ML-DFT (r2SCAN) gives hexagonal Sr₃Rh(CN)₃ in P6₃/m, No. 176 a mean lattice thermal conductivity with one isotope of each element at 300 K by the Boltzmann equation in r2SCAN of 1.6 W/(m K).
ML-r2SCAN+rVV10 gives trigonal Ba₂PoBr₂ in P3̄m1, No. 164 a mean lattice thermal conductivity with one isotope of each element at 300 K by the Boltzmann equation in r2SCAN of 1.6 W/(m K).
ML-DFT (r2SCAN) predicts that PrVO4 in I41/amd (at 300 K) has an isotopically pure lattice thermal conductivity of 9 W/(m K).
ML-r2SCAN+rVV10 gives monoclinic Zr₂In₂Sn₄S₃O₈ in C2/m, No. 12 (calculated at 300 K) an isotopically pure lattice thermal conductivity of 3.0 W/(m K).
ML-r2SCAN+rVV10 gives monoclinic NbBi₉Te₁₈As₂ in P2₁/m, No. 11 (calculated at 300 K) an isotopically pure lattice thermal conductivity of 0.6 W/(m K).
ML-r2SCAN+rVV10 gives rhombohedral ScSb₃Se₆ in R3̄c, No. 167 a mean lattice thermal conductivity with one isotope of each element at 300 K by the Boltzmann equation in r2SCAN of 1.4 W/(m K).
ML-r2SCAN+rVV10 gives triclinic C₁₁H₁₂O₅S in P1̄, No. 2 (calculated at 300 K) an isotopically pure lattice thermal conductivity of 1.5 W/(m K).
ML-r2SCAN+U predicts that triclinic Mn₅(SeO₃)₄Br₂ in P1̄, No. 2 (calculated at 300 K) has an isotopically pure lattice thermal conductivity of 1.2 W/(m K).
ML-DFT (r2SCAN) predicts that rhombohedral BiLuIn₂O₆ in R3, No. 146 (calculated at 300 K) has an isotopically pure lattice thermal conductivity of 4 W/(m K).
ML-r2SCAN+rVV10 predicts that rhombohedral SrGa₄Sb₄S in R3m, No. 160 (calculated at 300 K) has an isotopically pure lattice thermal conductivity of 8 W/(m K).
ML-r2SCAN+rVV10 predicts that Ge2Si3As in R-3m has a mean lattice thermal conductivity with one isotope of each element at 300 K by the Boltzmann equation in r2SCAN of 41 W/(m K).
ML-DFT (r2SCAN) gives tetragonal HgZnAsCl in P4̄2m, No. 111 (calculated at 300 K) an isotopically pure lattice thermal conductivity of 0.9 W/(m K).
ML-r2SCAN+U gives monoclinic SrZrV₂Ga₂O₁₂ in P2₁, No. 4 (calculated at 300 K) an isotopically pure lattice thermal conductivity of 1.7 W/(m K).
ML-DFT (r2SCAN) gives monoclinic Mg₂MnN₂ in C2/m, No. 12 (calculated at 300 K) an isotopically pure lattice thermal conductivity of 15 W/(m K).
ML-r2SCAN+rVV10 gives orthorhombic Ba₃SrPtBi₂ in Immm, No. 71 (temperature: 300) a mean lattice thermal conductivity with one isotope of each element at 300 K by the Boltzmann equation in r2SCAN of 0.6 W/(m K).
ML-r2SCAN+rVV10 predicts that orthorhombic BaMnS₂ in Cmcm, No. 63 (calculated at 300 K) has an isotopically pure lattice thermal conductivity of 2.3 W/(m K).
ML-DFT (r2SCAN) gives As in Fd-3m a mean lattice thermal conductivity with one isotope of each element at 300 K by the Boltzmann equation in r2SCAN of 26 W/(m K).
ML-DFT (r2SCAN) gives tetragonal Zn₂OSe in I4̄2d, No. 122 a mean lattice thermal conductivity with one isotope of each element at 300 K by the Boltzmann equation in r2SCAN of 12 W/(m K).
ML-r2SCAN+U predicts that triclinic SrY₃O₆(PO₄)₂ in P1̄, No. 2 (calculated at 300 K) has an isotopically pure lattice thermal conductivity of 1.8 W/(m K).
ML-DFT (r2SCAN) gives rhombohedral Sr₂Nd₂TlIO₁₀ in R3, No. 146 (calculated at 300 K) an isotopically pure lattice thermal conductivity of 2.7 W/(m K).
ML-r2SCAN+rVV10 predicts that In4GeSe3S in P1 (temperature: 300) has a mean lattice thermal conductivity with one isotope of each element at 300 K by the Boltzmann equation in r2SCAN of 4 W/(m K).
ML-DFT (r2SCAN) gives orthorhombic Ba₄La₃NdCu₂O₁₂ in I222, No. 23 (calculated at 300 K) an isotopically pure lattice thermal conductivity of 1.5 W/(m K).
ML-DFT (r2SCAN) predicts that orthorhombic BaCu₂O₄ in Pnma, No. 62 has a mean lattice thermal conductivity with one isotope of each element at 300 K by the Boltzmann equation in r2SCAN of 9 W/(m K).
ML-DFT (r2SCAN) predicts that triclinic Ho₂Zn(SO₄)₂(TeO₃)₂ in P1̄, No. 2 (calculated at 300 K) has an isotopically pure lattice thermal conductivity of 1.6 W/(m K).